Surrogate-model predictions for materials that may not exist (not first-principles results).

Q: What does ML-RPBE give for the CdTl$_4$Te$_3$ (101) surface [I4/mcm, No. 140]?
A: The *CO adsorption energy ΔE from RPBE is 0.01 eV.

Q: What does an ML model of the study of adsorption in HSE06+D4 (starting from r²SCAN+rVV10's structures) give for the SnTiO$_4$ (010) surface [Cmmm, No. 65]?
A: The O* adsorption energy ΔE$_{ads}$ (hybrid DFT, HSE06+D4) is 3.37 eV.

Q: What does ML-RPBE give for the AlLaBaO$_4$ (011) surface [P2$_1$2$_1$2$_1$, No. 19]?
A: The *OH adsorption energy ΔE from RPBE is 0.13 eV.

Task: estimate the ML model of the study of adsorption in HSE06+D4 (starting from r²SCAN+rVV10's structures) result for the GaAl$_4$La$_3$Ge$_2$Te$_8$ (110) surface [I-42d, No. 122].
Answer: O* adsorption energy ΔE$_{ads}$ (hybrid DFT, HSE06+D4) -1.16 eV

Task: estimate the ML-RPBE result for a (121) slab of magnesium sulfide (MgS) [P4$_2$/m, No. 84].
Answer: N adsorption energy (RPBE) 1.92 eV

Task: estimate the ML model of the study of adsorption in HSE06 (starting from r²SCAN's structures) result for the ZrNiO$_3$ (11-20) surface [R3c, No. 161].
Answer: HSE06 adsorption energy of H -0.12 eV

Task: estimate the ML-RPBE result for the (10-14) surface of HgIn3 [P63/mmc].
Answer: F adsorption energy (RPBE) -0.22 eV

Q: What does ML-RPBE give for the (112) surface of V3W3B8 [Pmm2]?
A: The N adsorption energy (RPBE) is -0.89 eV.